Machine-learning estimates, not calculations

With estimated r2SCAN+rVV10, we obtain for BaSnO3(110) with a TmAu(111) overlayer (remark: this method failed a lab check: work of separation) a work per unit area to separate the interface into two free surfaces of 2.8 J m-2. With estimated r2SCAN+rVV10, we obtain for In4Se3(010) with a β-Co(111) overlayer (remark: this method failed a lab check: work of separation) a work per unit area to separate the interface into two free surfaces of 0.9 J m-2. With estimated r2SCAN+rVV10, we obtain for C2/m Hf2Te(001) on F-43m CuCl(100) (remark: this method failed a lab check: work of separation) a work per unit area to separate the interface into two free surfaces of 1 J m-2. Calculations on Nb2AlC(0001) with an YB4(100) overlayer with estimated r2SCAN+rVV10 yield a work per unit area to separate the interface into two free surfaces of 3.2 J m-2. With estimated r2SCAN+rVV10, we obtain for Li(110) with an Au(100) overlayer a work per unit area to separate the interface into two free surfaces of 3 J m-2. Calculations on NiAs(10-10) with a CaAg(111) overlayer with estimated r2SCAN+rVV10 yield a work per unit area to separate the interface into two free surfaces of 1.9 J m-2. With estimated r2SCAN+rVV10, we obtain for Pm-3m SmRh(110) on I-42d CuInTe2(110) (remark: this method failed a lab check: work of separation) a work per unit area to separate the interface into two free surfaces of 1.7 J m-2. Calculations on VN(100) with a Ta5B6(010) overlayer with estimated r2SCAN+rVV10 yield a work per unit area to separate the interface into two free surfaces of 2.6 J m-2. With estimated r2SCAN+rVV10, we obtain for ZnAs(100) with a HfW2(100) overlayer (remark: this method failed a lab check: work of separation) a work per unit area to separate the interface into two free surfaces of 3.7 J m-2. With estimated r2SCAN+rVV10, we obtain for P213 PtAl(111) on P63mc InN(0001)A (remark: this method failed a lab check: work of separation) a work per unit area to separate the interface into two free surfaces of 3.6 J m-2. With estimated r2SCAN+rVV10, we obtain for K3OI(110) with a MgB2(0001) overlayer (remark: this method failed a lab check: work of separation) a work per unit area to separate the interface into two free surfaces of 0.7 J m-2. With estimated r2SCAN+rVV10, we obtain for W2B(001) with a CuSe2(101) overlayer a work per unit area to separate the interface into two free surfaces of 4.1 J m-2.